Surrogate-model predictions for possibly hypothetical materials

| Formula | Space group | Functional | Shear modulus [GPa] |
|---|---|---|---|
| Mg3Zn2Ga2Ge2 | P6mm | ML-r²SCAN+rVV10 | 33 |